Estimates, from a fitted model

# ML-estimated lattice constant c [Å]; ML-estimated atomic volume [Å³]; ML-estimated melting point [K]; ML-estimated thermal conductivity [W/(cm K)]
Tb3Ca0.5Ge0.5Sn0.5S7 (space group P63): 6.8 21.7 1537 0.0093
PrCuAu2 (space group P4/nmm): 6.8 19.68 1298 0.183
CaTi2ZnO6 (space group R-3): 14.2 11.19 1724 0.0281
K0.9Rb0.1LaO2 (space group R-3m): 22.3 18.75 1987 0.0297
KCuSe2 (space group I-42d): 8.7 25.6 808 0.0114
Ti2CrGa2 (space group P4/mbm): 3.38 15.25 1516 0.0481
Mo2CSe2 (space group P-3m1): 11.5 16.87 1463 0.131
InTbZn3Te6 (space group R-3m): 19.1 29.7 1213 0.0087
Sm2O2CN2 (space group P-3m1): 9.2 15.04 1993 0.0501
CrSbPd (space group P-62m): 4.77 18.38 1220 0.085
V2InN (space group P63/mmc): 12.9 13.02 1693 0.160
Sc0.98Yb0.02BO3 (space group R-3c): 15.9 10.06 1923 0.210
Na0.77GaAg0.23Se2 (space group I-42d): 11.0 25.2 963 0.0085
Fe2TiGe (space group P63/mmc): 5.2 12.28 1804 0.180
Al7In3Pr (space group R-3c): 11.9 20.7 1045 0.230
Ag3Si (space group P4/mmm): 5.9 16.29 1033 0.53
V2Ge0.78P0.22C (space group P63/mmc): 14.8 11.60 2075 0.203
BaCrGe4O10 (space group P4/ncc): 13.4 14.43 1671 0.0238
CoPTa4 (space group P4/mcc): 5.2 15.52 2313 0.073
Cd4Cl6O (space group P63mc): 8.9 23.0 854 0.0097
Ba3Sc2P6H6O18 (space group R-3): 12.3 13.29 1129 0.0212
GeLi5 (space group R3): 10.4 16.27 856 0.079
VTe1.8S0.2 (space group P63/mmc): 11.3 23.7 1185 0.0153
Co0.2Fe0.8Sb2O4F0.49 (space group P42/mbc): 7.0 15.31 1115 0.0181
ZnSb2S4 (space group P42/mbc): 9.0 23.8 851 0.0114
InFeTeO6 (space group P-31c): 8.1 11.50 1486 0.076